Ba3Ca4O15Sr8 (R-3m, no. 166), (01-15) surface
functional: ML-RPBE
E_ads of CO (RPBE): -0.8 eV

AsBiTe (P213, no. 198), (100) surface
functional: ML-RPBE
adsorption energy of atomic nitrogen at the GGA-RPBE level: 1.8 eV

GeSb4Te7 (P-3m1, no. 164), (0001) surface
functional: an ML model of the study of adsorption in HSE06+D4 (starting from r2SCAN's structures)
energy of adsorption of hydrogen from D4-corrected HSE06: 0.9 eV

Ti4Au3N (R-3m), (01-18) surface
functional: an ML model of the study of adsorption in HSE06 (starting from r2SCAN's structures)
ΔE_ads(CO) at the HSE06 level: -2.3 eV

As2InRb3 (Ibam, no. 72), (112) surface
functional: an ML model of the study of adsorption in HSE06+D4 (starting from r2SCAN's structures)
energy of adsorption of oxygen from D4-corrected HSE06: 0.4 eV

VAl3B8 (P6/mmm), (20-21) surface
functional: ML-DFT (r2SCAN)
H2O adsorption energy (r2SCAN): -0.9 eV

Mg3Se2 (R32, no. 155), (10-11) surface
functional: ML-RPBE
E_ads of COOH (RPBE): -1.1 eV

LiTb2V2 (P4/mbm, no. 127), (201) surface
functional: ML-RPBE
adsorption energy of atomic nitrogen at the GGA-RPBE level: -2.3 eV